| compound | symmetry | functional | elastic stiffness C12 [GPa] |
|---|---|---|---|
| Sr2Mg4Ga4Au | P42mc | ML-r2SCAN | 29 |
| Au2Ge11N5V15 | P-6m2, #187 | ML-r2SCAN | 89 |
| La3P6ScY2 | R3, #146 | ML-r²SCAN+rVV10 | 45 |
| NiRuAs6 | C2/m | ML-r2SCAN | 63 |
| CBiO3 | R-3c | ML-r²SCAN+U | 82 |
| C6H4CsNO3 | P21/c | ML-r2SCAN | 13 |
| Sr2Ca6PtCu | Fm-3m | ML-r2SCAN | 14 |
| FeGa3O16Ta4 | P1, #1 | ML-r2SCAN | 157 |
| B8Mo3V6W3 | C2/m, #12 | ML-r2SCAN | 180 |
| BaGe4Ir3RhSi8Sr3 | Pm, #6 | ML-r2SCAN | 63 |
| Zr5NbZn4 | P4/mmm | ML-r2SCAN | 105 |
| Cu3TlTe4 | P-4m2 | ML-r²SCAN+rVV10 | 41 |
| AgIr11Zr | C2/m, #12 | ML-r2SCAN | 209 |
| Mn(BCl4)Cl | C2/c | ML-r²SCAN+U | 8 |
| F6InSeV | P312, #149 | ML-r²SCAN+U | 39 |
| InSr2Zn2 | C2/c, #15 | ML-r2SCAN | 22 |
| Au6Mn2Rh3 | C2/m, #12 | ML-r2SCAN | 143 |
| C5H8NO4Er | P2_1, #4 | ML-r²SCAN+rVV10 | 24 |
| Au8Ca4Li3P8Pt | P-3m1, #164 | ML-r2SCAN | 70 |
| K2Mg2SeS2 | C2/m | ML-r²SCAN+rVV10 and r²SCAN | 18 |
| O9P3Rh | P2_1/c, #14 | ML-r2SCAN | 25 |
| Ca2MgP2Pd3 | Cm, #8 | ML-r2SCAN | 55 |
| Sn2Ti | P6_222, #180 | ML-r2SCAN | 48 |
| La2Ir2Al3Si | Cm | ML-r2SCAN | 62 |
| C4H20MnN4Se2 | C2/c, #15 | ML-r²SCAN+rVV10 | 11 |
| Na4CdP2 | R-3m | ML-r²SCAN+rVV10 | 16 |
| Ba3O2Se | Immm, #71 | ML-r²SCAN+rVV10 | 31 |
| FeN2SnTi4 | P-6m2, #187 | ML-r2SCAN | 91 |
| CrHfRh4Zn2 | P4/mmm, #123 | ML-r2SCAN | 108 |
| KGd2H2S2 | R-3m | ML-r2SCAN | 32 |
| CaMg15SnSi7O32 | Cm | ML-r²SCAN and HSE06 | 87 |
| Mn4Ga3 | I4/mmm | ML-r2SCAN | 58 |